ML estimates for materials that may not exist.

Formula & Space group & Functional & Long-wavelength birefringence \\
\hline
C$_{24}$H$_{16}$Br$_{4}$Ru$_{2}$FeN$_{8}$ & P$\bar{1}$, No. 2 & ML-r2SCAN+rVV10 shifted to the HSE06 gap & 0.271 \\
Ba$_{2}$Mg$_{3}$O$_{5}$ & Immm, No. 71 & ML-r2SCAN shifted to the HSE06 gap with spin–orbit coupling & 0.034 \\
FePtP$_{6}$ & C2/m, No. 12 & ML-r2SCAN shifted to the HSE06 gap with spin–orbit coupling & 0.114 \\
Cr$_{2}$FI$_{3}$ & Pm, No. 6 & ML-r2SCAN+U+rVV10 shifted to the HSE06 gap & 0.150 \\
Sr2SnPbO6 & P21/c & ML-r2SCAN shifted to the HSE06 gap & 0.0104 \\
C$_{13}$H$_{10}$BrN$_{5}$O$_{8}$ & P1, No. 1 & ML-r2SCAN+rVV10 shifted to the HSE06 gap & 0.42 \\
BaCrO$_{3}$ & Pnma, No. 62 & ML-r2SCAN+U shifted to the HSE06 gap & 0.196 \\
Sr$_{12}$Sn$_{3}$Mo$_{2}$Se$_{21}$ & P$\bar{4}$m2, No. 115 & ML-r2SCAN+rVV10 shifted to the HSE06 gap & 0.078 \\
RbAsSeS$_{2}$ & Immm, No. 71 & ML-r2SCAN+rVV10 shifted to the HSE06 gap & 0.41 \\
MgCs$_{2}$P$_{4}$O$_{12}$ & P4/nbm, No. 125 & ML-r2SCAN shifted to the HSE06 gap & 0.0139 \\
Li3Y3Cd2F16 & P-1 & ML-r2SCAN shifted to the HSE06 gap & 0.0115 \\
C$_{6}$H$_{12}$BO$_{4}$N$_{2}$I & P1, No. 1 & ML-r2SCAN+rVV10 shifted to the HSE06 gap & 0.121 \\
C$_{7}$H$_{4}$MnNO$_{2}$S$_{2}$ & P2$_{1}$/c, No. 14 & ML-r2SCAN+rVV10 shifted to the HSE06 gap & 0.32 \\
Cs$_{4}$Zr$_{3}$Se$_{14}$ & C2/c, No. 15 & ML-r2SCAN+rVV10 shifted to the HSE06 gap & 0.29 \\
CePuH$_{2}$Cl$_{8}$ & P$\bar{1}$, No. 2 & ML-r2SCAN+rVV10 shifted to the HSE06 gap & 0.139 \\
Si10H10LiNO3 & C2 & ML-r2SCAN+rVV10 shifted to the HSE06 gap & 0.132 \\
Cs$_{2}$ScBr$_{5}$ & P4/mmm, No. 123 & ML-r2SCAN+rVV10 shifted to the HSE06 gap & 0.030 \\
SrGeS$_{2}$ & Pmn2$_{1}$, No. 31 & ML-r2SCAN+rVV10 shifted to the HSE06 gap & 0.43 \\
Sr$_{2}$MgP$_{2}$ & Ibam, No. 72 & ML-r2SCAN+rVV10 shifted to the HSE06 gap & 0.083 \\
Sr$_{2}$ScO$_{3}$Cl & P$\bar{4}$2$_{1}$m, No. 113 & ML-r2SCAN+rVV10 shifted to the HSE06 gap & 0.0164 \\
Sb$_{10}$H$_{24}$CoN$_{2}$O$_{16}$S$_{2}$ & P$\bar{1}$, No. 2 & ML-r2SCAN+U+rVV10 shifted to the HSE06 gap & 0.077 \\
Ba$_{2}$Cu$_{2}$HgO$_{2}$S$_{2}$ & I4/mmm, No. 139 & ML-r2SCAN shifted to the HSE06 gap & 0.094 \\
CaAlV(P$_{2}$O$_{7}$)$_{2}$ & P1, No. 1 & ML-r2SCAN+U shifted to the HSE06 gap & 0.037 \\
C$_{32}$H$_{26}$N$_{2}$Bi$_{12}$ & P$\bar{1}$, No. 2 & ML-r2SCAN+rVV10 shifted to the HSE06 gap & 0.38 \\